Learned estimates of DFT results for possibly hypothetical materials

1L MoSSe (S side down)/Sn (100)
functional: ML-r2SCAN+rVV10
rigid work of separation: 0.44 J/m²

RbLi3CuAgSb2 (space group P-1)
functional: ML-r2SCAN+rVV10
rigidity modulus: 16.6 GPa

tetragonal Zr$_{3}$Ni$_{5}$B$_{2}$(211) surface (space group P4/mbm)
functional: ML-r2SCAN
specific surface energy: 2.14 J/m²

monoclinic RbLiPbO$_{2}$(111) surface (space group C2/m)
functional: ML-r2SCAN+rVV10
IP: 3.63 eV

LaInO$_{3}$ (001)/Tl (0001) interface
functional: ML-r2SCAN+rVV10
remark: this method failed a lab check
work of separation W$_{sep}$: 0.71 J/m²

TiB$_{2}$/Si (001) Schottky junction, with Mg segregation
functional: ML-r2SCAN
γ$_{int}$: 2.09 J/m²

HgCd3Se4 (space group Pmn21)
functional: ML-r2SCAN+rVV10
rigidity modulus: 13.4 GPa

BaSi/6H-SiC (000$\bar{1}$) Schottky junction
functional: ML-r2SCAN with HSE06 band edges
remark: this method failed a lab check
n-SBH: 1.70 eV

trigonal Rh$_{6}$Pt$_{5}$Bi (space group P3)
functional: ML-r2SCAN
ΔH$_{f}$: -0.01 eV atom⁻¹

monoclinic ordered La$_{3}$Gd$_{2}$Co$_{5}$Se$_{7.5}$S$_{2.5}$ (space group P2$_{1}$)
functional: ML-r2SCAN
ΔH$_{f}$: -1.47 eV atom⁻¹

Ni5O4(PO4)2 (space group C2), neutral Ni vacancy, Ni-rich
functional: ML-r2SCAN+U
energy of formation: 3.91 eV

Ag (111) on top of CuScO$_{2}$ (10$\bar{1}$0)
functional: ML-r2SCAN+rVV10
remark: this method failed a lab check
work of separation W$_{sep}$: 0.83 J/m²

Zr4N5 (space group R-3m)
functional: ML-r2SCAN
rigidity modulus: 100 GPa

Rb2CuAuBr6 (space group I4/mmm)
functional: ML-r2SCAN+rVV10
predicted band-gap energy: 0.31 eV

a-Y–Lu–Al–O–N (40 at.% Y, 3.6 at.% Lu, 1.8 at.% Al, 27.3 at.% O and 27.3 at.% N)
functional: ML-r2SCAN with HSE06's shift
remark: a learned potential made the glass; this method failed a lab check
predicted E$_{g}$ (Tauc): 2.95 eV

Y9Cr4Ga3Si12 (space group P-3m1)
functional: ML-r2SCAN
ΔH$_{f}$: -0.67 eV atom⁻¹

orthorhombic RaMg$_{14}$CoO$_{16}$ (space group Pmmm)
functional: ML-r2SCAN+U
predicted band-gap energy: 3.00 eV

hexagonal Sc$_{3}$PtMg$_{5}$ (space group P$\bar{6}$2m)
functional: ML-r2SCAN
predicted band-gap energy: 0.00 eV

CaS (100) on top of MgGa$_{2}$ (10$\bar{1}$1) [P6/mmm]
functional: ML-r2SCAN+rVV10
remark: this method failed a lab check
work of separation W$_{sep}$: 0.69 J/m²

La15YO24 (space group C2)
functional: ML-HSE06
predicted band-gap energy: 4.99 eV

tetragonal In (space group I4$_{1}$/amd), isolated As impurity
functional: ML-r2SCAN
impurity solution energy relative to its pure element: 0.36 eV

ferroelectric orthorhombic ZrO$_{2}$ (110) on top of WS$_{2}$ (0001)
functional: ML-r2SCAN+rVV10
remark: this method failed a lab check
work of separation W$_{sep}$: 0.47 J/m²

amorphous Ge33Se49Te18
functional: ML-r2SCAN
remark: a learned potential made the glass
static relative permittivity ε$_{r}$: 11.9

monoclinic LiI (space group C2/m)
functional: ML-r2SCAN+rVV10
predicted band-gap energy: 4.97 eV

monolayer α-In2Se3 (tetrahedral In down) on NiTe2
functional: ML-r2SCAN+rVV10 with HSE06 band edges
remark: this method failed a lab check
n-SBH: 0.60 eV

amorphous Al56Ta23As21 oxynitride with 16% N
functional: ML-r2SCAN
remark: a learned potential made the glass
predicted band gap including tail states: 3.03 eV

a-GaGeSe (atomic ratio Ga:Ge:Se = 18:26:56)
functional: ML-r2SCAN+rVV10
remark: a learned potential made the glass
Young modulus: 30.6 GPa

monoclinic SrCaMnTiO$_{6}$ (space group Pc)
functional: ML-HSE06
high-frequency dielectric constant ε$_{∞}$: 5.79

GaP (110)/PtS (101) heterostructure
functional: ML-r2SCAN+rVV10 with HSE06 band edges
band offset VBM(GaP) − VBM(PtS): -0.05 eV

tetragonal MnIrPd$_{6}$ (space group P4/mmm)
functional: ML-r2SCAN
rigidity modulus: 67 GPa

La$_{0.5}$Bi$_{0.5}$Al$_{0.75}$Sc$_{0.25}$O$_{3}$/KNbO$_{3}$ heterojunction on a (001) Ba$_{0.5}$Pb$_{0.5}$Hf$_{0.75}$Ti$_{0.25}$O$_{3}$ substrate
functional: an ML model of a dielectric-dependent hybrid + spin-orbit coupling
remark: this method failed a lab check
band offset CBM(KNbO$_{3}$) − CBM(La$_{0.5}$Bi$_{0.5}$Al$_{0.75}$Sc$_{0.25}$O$_{3}$): -1.37 eV

monoclinic SrAl$_{2}$GeO$_{6}$ (space group C2/m)
functional: ML-r2SCAN
ε$_{s}$: 9.0